ML estimates for possibly hypothetical materials (not calculations).

trigonal Li2HfP3 in P-3m1, (11-21) facet / ML-RPBE / adsorption energy of atomic carbon at the GGA-RPBE level 2.98 eV
monoclinic Ni3Cu7 in C2/m, (001) facet / ML-r²SCAN+rVV10 / surface energy γ 2.21 J/m^2
amorphous Ta91Al9 oxide / ML-r²SCAN+rVV10 (remark: a learned potential made the glass) / mass per unit volume 7.19 g/cm³
BaZrxHf1−xO3 (x = 0.25)/LaInO3 heterojunction on a (001) SrZr0.75Sn0.25O3 substrate / an ML model of a dielectric-dependent hybrid+SOC (remark: this method failed a lab check) / conduction-band offset (LaInO3 minus BaZr0.25Hf0.75O3) -0.27 eV
ZrW2 on ZnS(001) / ML-r2SCAN / specific interfacial energy 0.17 J/m^2
monoclinic Sr8Zn2GeSi5Al4O28 in P2 / ML-r2SCAN (remark: without LO-TO splitting) / highest phonon wavenumber at q = 0 (without LO–TO splitting) 1060 1/cm
Y solute in Ir at 450 K / ML-r2SCAN / Gibbs free energy of grain boundary segregation -1.50 eV
amorphous W0.81Cu0.11Hf0.04B0.04 alloy / ML-r2SCAN (remark: a learned potential made the glass) / formation energy 0.37 eV/atom
rhombohedral Sr4Bi2S7 in R-3m / ML-r²SCAN+rVV10 / formation energy -1.68 eV/atom
Ti3Fe in contact with a-ZrO2, interfacial oxygen 4.5 nm⁻² / ML-r2SCAN (remark: a learned potential made the glass; this method failed a lab check) / effective metal work function 3.65 eV
VIr on H-terminated diamond(110) / ML-r²SCAN with HSE06 band edges (remark: this method failed a lab check) / n-type Schottky barrier 4.76 eV
Zn3BeTe4 in I-42m, Zn vacancy / ML-r²SCAN+rVV10 with HSE06 band edges (remark: further charges may be stable) / (0/-1) CTL above the VBM 0.22 eV
Sc2Pt on 4H-SiC(000-1) / ML-r²SCAN with HSE06 band edges (remark: this method failed a lab check) / n-type Schottky barrier 1.23 eV
hexagonal Co(10-11) contact on orthorhombic Y3TaO7(010), fit 2 / ML-r²SCAN+rVV10 with HSE06 band edges (remark: this method failed a lab check) / n-type Schottky barrier 1.92 eV
a-SiO2/a-HfO2 heterostructure with a ternary oxide interlayer of 50 cation% Po and 50 cation% Y at a cation sheet density of 3.6×10¹⁴ cm⁻² / ML-r2SCAN (remark: a learned potential made the glass; this method failed a lab check; the HfO2 is largely crystalline) / ΔVt -0.736 V
hexagonal CuScO2(11-20)/tetragonal SrWO4(001) interface / ML-r²SCAN+rVV10 with HSE06 band edges / valence-band offset (CuScO2 minus SrWO4) 3.01 eV
cubic NiY5O8 in F-43m / ML-r2SCAN / formation energy -3.35 eV/atom
orthorhombic BaTa2O6 in Pbam, Ba_i diffusion, ion charge: 2, path: the easiest / ML-r²SCAN on a learned potential's paths / migration energy barrier 3.31 eV
C7H12As6 in P-1 / ML-r²SCAN+rVV10 / estimated band gap 2.10 eV
In0.25Al0.75P0.875Sb0.125/AlP on Si(001) / ML-HSE06+SOC (remark: this method failed a lab check) / valence-band offset (In0.25Al0.75P0.875Sb0.125 minus AlP) 0.76 eV
monoclinic CaLu2Si3O10·2H2O in Cc / ML-r2SCAN / mh* 8.3 mₑ
rhombohedral RbNbO3 in R3m, (10-14) facet / ML-r2SCAN / IP 5.57 eV
tetragonal Pt2Si(101) contact on Sb2O5(101) (P212121) / ML-r²SCAN+rVV10 with HSE06 band edges (remark: this method failed a lab check) / n-type Schottky barrier 0.12 eV
rhombohedral LuScHfWRu4 in R3m, (11-20) facet / ML-r2SCAN / vacuum work function 4.17 eV